Estimates from a network trained on simulations for materials that may not exist (not first-principles results):

crystal  symmetry  functional  sum of IR intensities [km/mol]
Cs4Cd3F10  I4/mmm, #139  ML-DFT (r2SCAN)  3330
AgAlTi3O8  P-1, #2  ML-DFT (r2SCAN)  18146